Surrogate-model predictions for known or invented materials (not simulated directly):

[ML-HSE06 + spin-orbit coupling] Ge/Ge₀.₈₇₅Si₀.₁₂₅ on Si(110) (remark: this method failed a lab check): valence band offset ΔEv (positive if lower in Si₀.₁₂₅Ge₀.₈₇₅) = 0.15 eV
[ML-HSE06 + spin-orbit coupling] Ga₀.₆₈₇₅In₀.₃₁₂₅As/Cd₀.₉₃₇₅Mg₀.₀₆₂₅S₀.₉₃₇₅Te₀.₀₆₂₅ on GaAs(001) (remark: this method failed a lab check): valence band offset ΔEv (positive if lower in Cd₀.₉₃₇₅Mg₀.₀₆₂₅S₀.₉₃₇₅Te₀.₀₆₂₅) = 1.16 eV
[ML-HSE06 + spin-orbit coupling] GaSb/In0.875Ga0.125P0.4375Sb0.5625 on InP(110) (remark: this method failed a lab check): valence band offset ΔEv (positive if lower in In₀.₈₇₅Ga₀.₁₂₅P₀.₄₃₇₅Sb₀.₅₆₂₅) = 0.27 eV
[ML-HSE06 + spin-orbit coupling] Ge₀.₈₇₅Si₀.₁₂₅/Ge₀.₁₈₇₅Si₀.₈₁₂₅ on InP(001) (remark: this method failed a lab check): valence band offset ΔEv (positive if lower in Si₀.₈₁₂₅Ge₀.₁₈₇₅) = 0.38 eV